Estimates, from a fitted model

# ML-estimated E_g [eV]
Hf2Cd3MoO10 = 3.14
Yb2PtO4 = 2.44
Y2.97Dy0.03CuGeS7 = 2.49
KV(CuS2)2 = 1.46
DyAgO2 = 3.51
ErAlO3 = 7.85
Er2Cr4Ba3CdO19 = 2.34
InAs0.39P0.61 = 0.96
Ta0.1Nb1.9Sn2O7 = 2.46
Tl2In3AgS6 = 1.97
In0.95Hg0.05Sb0.95Te0.05 = 0.30
NH4H2VO4 = 3.71
Al0.12Ga0.38In0.475Sr0.025P = 2.02
In0.7Ga0.3As0.4P0.6 = 1.31
Cs2Sn2Hg3S8 = 2.60
Pnma Si0.95In0.05C = 2.42